Output of a DFT surrogate for possibly hypothetical materials (not simulated directly):

Compound	Theory	Remark	Formation energy [eV/atom]
amorphous Sb9Te37Se54	ML-r2SCAN+rVV10	a learned potential made the glass	0.04
amorphous LaAlHfZrON (18.4 at.% La, 9.4 at.% Al, 7.7 at.% Hf, 7.3 at.% Zr, 28.6 at.% O and 28.6 at.% N)	ML-r2SCAN+rVV10	a learned potential made the glass	-2.54
amorphous HfZrSiYON (15.8 at.% Hf, 12.8 at.% Zr, 5.3 at.% Si, 3.8 at.% Y, 40.6 at.% O and 21.8 at.% N)	ML-r2SCAN+rVV10	a learned potential made the glass	-2.88
amorphous PScON (31.1 at.% P, 3.1 at.% Sc, 32.9 at.% O and 32.9 at.% N)	ML-r2SCAN+rVV10	a learned potential made the glass	-1.63
amorphous BLuSiON (18.6 at.% B, 15.7 at.% Lu, 7 at.% Si, 44.5 at.% O and 14.1 at.% N)	ML-r2SCAN+rVV10	a learned potential made the glass	-2.64
amorphous AlPGeON (20.7 at.% Al, 11.2 at.% P, 4.4 at.% Ge, 55.4 at.% O and 8.3 at.% N)	ML-r2SCAN+rVV10	a learned potential made the glass	-2.55
amorphous Al89W6La5 oxide	ML-r2SCAN+rVV10	a learned potential made the glass	-3.17
amorphous GeBON (31.6 at.% Ge, 8.4 at.% B, 28.2 at.% O and 31.8 at.% N)	ML-r2SCAN+rVV10	a learned potential made the glass	-1.03
amorphous Zn73B27 oxide	ML-r2SCAN+rVV10	a learned potential made the glass	-1.87
amorphous Fe–B (57 at.% Fe and 43 at.% B)	ML-r²SCAN	a learned potential made the glass	-0.04
amorphous indium gallium phosphorus oxide (Ga/(In+Ga+P) = 0.24, P/(In+Ga+P) = 0.22)	ML-r2SCAN+rVV10	a learned potential made the glass	-2.06
amorphous Sn–Ga–Se (22 at.% Sn, 21 at.% Ga and 57 at.% Se)	ML-r2SCAN+rVV10	a learned potential made the glass	-0.45
amorphous germanium zinc silicon oxide (Zn/(Ge+Zn+Si) = 0.14, Si/(Ge+Zn+Si) = 0.03)	ML-r2SCAN+rVV10	a learned potential made the glass	-1.73
amorphous strontium lanthanum zirconium oxide (La/(Sr+La+Zr) = 0.32, Zr/(Sr+La+Zr) = 0.25)	ML-r2SCAN+rVV10	a learned potential made the glass	-3.46
amorphous B11Te89	ML-r2SCAN+rVV10	a learned potential made the glass	0.09
amorphous Fe–Ga–P (56 at.% Fe, 10 at.% Ga and 34 at.% P)	ML-r²SCAN	a learned potential made the glass	-0.12